Note: every value here is a machine-learned estimate of the named method's result; none was calculated or measured. Some random noise has been added.

The entry for S substituting for Si at an interface site in the cobalt/silicon (100) stack (remark: an idealized interface) records the ML-estimated r²SCAN segregation energy per atom (most stable interface position minus a position inside the semiconductor) as -2.3 eV.
We consider As substituting for Si at the interface that silicon (111) forms with Lu3Si5 (remark: an idealized interface), for which the ML-estimated r²SCAN best-site segregation energy is -0.36 eV.
Using ML-estimated r²SCAN, we find that the interface segregation energy (referenced to the dopant inside the semiconductor, negative if the best interface site attracts it) for interstitial Al at the germanium (111) face beneath a layer of trimolybdenum silicide (remark: an idealized interface) is -3.43 eV.
The ML-estimated r²SCAN value of the segregation energy for substitutional Sn at the interface of SiGe (100) with an overlayer of titanium (hcp) (remark: an idealized interface) is about -0.1 eV.
For the Li_i defect in the interfacial region of niobium digermanide (CrSi2 type)/silicon (110) (remark: an idealized interface), we find the ML-estimated r²SCAN solute segregation energy (energy with the dopant at its preferred interface site less that with it in the semiconductor) to be about -0.58 eV.
Result for the amorphous Dy0.9Si0.1O1.55/SiGe (100) interface with the B interstitial (remark: an idealized interface; a learned potential made the glass), ML-estimated r²SCAN level, segregation energy per atom (most stable interface position minus a position inside the semiconductor): -7.6 eV.
This section concerns the Ta interstitial at the plane of contact between ScZn12 and silicon (111) (remark: an idealized interface), whose best-site segregation energy in ML-estimated r²SCAN is -1.4 eV.
For the B_i defect at the boundary between silicon (100) and a film of amorphous Ge0.1Si0.9O2 (remark: an idealized interface; a learned potential made the glass), the best-site segregation energy (interface minus semiconductor interior) expected from ML-estimated r²SCAN is about -2.43 eV.
System: Cu at an interstitial site at the interface between amorphous Al0.7Ca0.3O1.35 and SiGe3 (001) (remark: an idealized interface; a learned potential made the glass); functional: ML-estimated r²SCAN; segregation energy per atom (most stable interface position minus a position inside the semiconductor): -0.60 eV.
Using ML-estimated r²SCAN, we find that the segregation energy (energy change on moving the dopant from inside the semiconductor to its most stable interface site) for Bi at a site normally held by Ge at the germanium (100) face beneath a layer of dizirconium silicide (remark: an idealized interface) is -1.62 eV.
The ML-estimated r²SCAN prediction for the dopant segregation energy (best interface site relative to the semiconductor interior, negative if the interface is preferred) of the Er3Si5/germanium (100) heterointerface hosting Sn substituting for Ge (remark: an idealized interface) is -0.23 eV.
The value we adopt for the ML-estimated r²SCAN interface segregation energy of an interstitial vanadium atom at the boundary between silicon (110) and a film of Er3Si5 (remark: an idealized interface) is -1.9 eV.
Turning to S at an interstitial site at the interface of tantalum monoboride on silicon (110) (remark: an idealized interface), the ML-estimated r²SCAN dopant segregation energy (positive if the dopant prefers the semiconductor interior to every interface site) amounts to about -1.5 eV.
For a substitutional B atom placed at the Hf2Cu (relaxed from COD 1524980)-on-silicon (110) interface (remark: an idealized interface), the segregation energy (best interface site versus semiconductor bulk, negative values favour pile-up) at the ML-estimated r²SCAN level of theory is -1.0 eV.
We report the ML-estimated r²SCAN segregation energy (negative when the best interface site is more stable than a site inside the semiconductor) for the Ti_i defect at the silicon (111) face beneath a layer of LaCu2 (remark: an idealized interface) as -0.8 eV.
We report the ML-estimated r²SCAN best-site segregation energy for Zn on the Si sublattice sitting between the Mn5Ge3 film and the SiGe (110) surface (remark: an idealized interface) as -1.0 eV.
For ScGa3 on silicon (110) with one C atom in place of a host Si atom at the interface (remark: an idealized interface), we find the ML-estimated r²SCAN segregation energy to be about -0.6 eV.
